# Predictions of a model fitted to DFT (not simulated directly)

Formula	Symmetry	Case	Functional	Result
MnHC2O3	#14	temperature: 300 K	ML-r2SCAN meta-GGA	median free path (heat carriers) 11.5 nm
thorium indium silicide ThIn2Si2	#139	-	ML-r2SCAN meta-GGA	elastic constant (C12) 63 GPa